Calculated results with some random noise added

With approximate HSE06, we obtain for a single Ta atom replacing Hf adjacent to the Si_Hf substitutional defect in ferroelectric orthorhombic HfO2 (remark: some electrons of Si_Hf–Ta_Hf(-6) may be the host's own; Si_Hf–Ta_Hf(-6) may not be converged; some electrons of Si_Hf–Ta_Hf(-7) may be the host's own; Si_Hf–Ta_Hf(-7) may not be converged; the host may rearrange around Si_Hf–Ta_Hf(-6)) a location of ε(-6/-7) above the valence band edge of 5.5 eV.